# Surrogate-model predictions for materials that may not exist (not first-principles results)

Ca4P2Se in I-42d, at 300 K; ML-r2SCAN+rVV10; isotopically pure lattice thermal conductivity 2.42 W/(m·K)
CuScSnS₄ in Imma, at 300 kelvin; ML-DFT-r2SCAN; isotopically pure lattice thermal conductivity 4.7 W/(m·K)
C₁₃H₁₀BrN₃O₂ in P1̄, at 300 kelvin; ML-DFT-r2SCAN; isotopically pure lattice thermal conductivity 1.51 W/(m·K)
BSbO₄ in P2/c; ML-DFT-r2SCAN; Tr(κL)/3 of the isotopically pure material at 300 K (BTE, r2SCAN functional) 21.6 W/(m·K)
C₁₄H₁₁CsO₄ in C2/c, at 300 kelvin; ML-DFT-r2SCAN; isotopically pure lattice thermal conductivity 1.01 W/(m·K)
Nd₂ThS₅ in Pnma; ML-r2SCAN+rVV10; Tr(κL)/3 of the isotopically pure material at 300 K (BTE, r2SCAN functional) 2.81 W/(m·K)
SrIn₂Se₂S₂ in Cccm, at 300 kelvin; ML-r2SCAN+rVV10; isotopically pure lattice thermal conductivity 2.11 W/(m·K)
NaRa₄Sb₃O₁₂ in Im3̄m, at 300 kelvin; ML-DFT-r2SCAN; isotopically pure lattice thermal conductivity 3.5 W/(m·K)
La17Al4Si9N33 in F-43m, temperature: 300; ML-DFT-r2SCAN; Tr(κL)/3 of the isotopically pure material at 300 K (BTE, r2SCAN functional) 2.32 W/(m·K)
Mg₄BeZn₂Cd₂S₉ in P1, temperature: 300; ML-r2SCAN+rVV10; Tr(κL)/3 of the isotopically pure material at 300 K (BTE, r2SCAN functional) 7.8 W/(m·K)
Si₄₁C₃₉ in P4̄; ML-DFT-r2SCAN; Tr(κL)/3 of the isotopically pure material at 300 K (BTE, r2SCAN functional) 273 W/(m·K)
Rb₄Na₂Se₂SF₁₈ in P222, at 300 kelvin; ML-r2SCAN+rVV10; isotopically pure lattice thermal conductivity 0.52 W/(m·K)